Machine-learning estimates (not first-principles results).

Formula & Method & Remark & Vth shift [V] \\
\hline
SiO2/HfO2 (amorphous, dipole layer: Tl oxide) & ML-r2SCAN & a learned potential made the glass; this method failed a lab check; the HfO2 is largely crystalline & -1.157 \\
amorphous SiO2/HfO2 interface modified by an oxide layer of 75 at.% Na and 25 at.% Ba on a cation basis & ML-r2SCAN & a learned potential made the glass; this method failed a lab check; the HfO2 is largely crystalline & -1.575 \\
amorphous SiO2/HfO2 interface modified by an oxide layer of 75 at.% Ag and 25 at.% Ti on a cation basis & ML-r2SCAN & a learned potential made the glass; this method failed a lab check; the HfO2 is largely crystalline & -0.859 \\
amorphous SiO2/HfO2 interface modified by an oxide layer of 75 at.% Tb and 25 at.% V on a cation basis & ML-r2SCAN & a learned potential made the glass; this method failed a lab check; the HfO2 is largely crystalline & -0.314 \\
amorphous SiO2/HfO2 interface modified by an oxide layer of 75 at.% Po and 25 at.% Tl on a cation basis & ML-r2SCAN & a learned potential made the glass; this method failed a lab check; the HfO2 is largely crystalline & -0.918 \\
amorphous SiO2/HfO2 interface modified by an oxide layer of 50 at.% In and 50 at.% Gd on a cation basis & ML-r2SCAN & a learned potential made the glass; this method failed a lab check; the HfO2 is largely crystalline & -0.289 \\
amorphous SiO2/HfO2 interface modified by an oxide layer of 75 at.% Dy and 25 at.% Ta on a cation basis & ML-r2SCAN & a learned potential made the glass; this method failed a lab check; the HfO2 is largely crystalline & -0.268 \\
stack with a mixed oxide of promethium (50%) and samarium (50%) between amorphous SiO2 and amorphous HfO2 at a coverage of 10.9×10¹⁴ cations/cm² & ML-r2SCAN & a learned potential made the glass; this method failed a lab check; the HfO2 is largely crystalline & -0.530 \\
amorphous SiO2/HfO2 interface modified by an oxide layer of 75 at.% C and 25 at.% Pb on a cation basis & ML-r2SCAN & a learned potential made the glass; this method failed a lab check; the HfO2 is largely crystalline & -0.836 \\
amorphous SiO2/HfO2 interface modified by an oxide layer of 75 at.% Al and 25 at.% Lu on a cation basis & ML-r2SCAN & a learned potential made the glass; this method failed a lab check; the HfO2 is largely crystalline & 0.025 \\
amorphous SiO2/HfO2 interface modified by an oxide layer of 75 at.% Ho and 25 at.% Rb on a cation basis & ML-r2SCAN & a learned potential made the glass; this method failed a lab check; the HfO2 is largely crystalline & -0.762 \\
amorphous SiO2/HfO2 with an oxide layer of 75% Be and 25% Te & ML-r2SCAN & a learned potential made the glass; this method failed a lab check; the HfO2 is largely crystalline & -0.112 \\
amorphous SiO2/HfO2 interface modified by an oxide layer of 50 at.% Gd and 50 at.% V on a cation basis & ML-r2SCAN & a learned potential made the glass; this method failed a lab check; the HfO2 is largely crystalline & -0.259 \\
amorphous SiO2/HfO2 interface modified by an oxide layer of 75 at.% Gd and 25 at.% Nb on a cation basis & ML-r2SCAN & a learned potential made the glass; this method failed a lab check; the HfO2 is largely crystalline & -0.305 \\
amorphous SiO2/HfO2 with an oxide layer of Zr, at 3.6×10¹⁴ cations/cm² & ML-r2SCAN & a learned potential made the glass; this method failed a lab check; the HfO2 is largely crystalline & -0.091 \\
stack with a mixed oxide of cesium (50%) and gadolinium (50%) between amorphous SiO2 and amorphous HfO2 at a coverage of 3.6×10¹⁴ cations/cm² & ML-r2SCAN & a learned potential made the glass; this method failed a lab check; the HfO2 is largely crystalline & -1.185 \\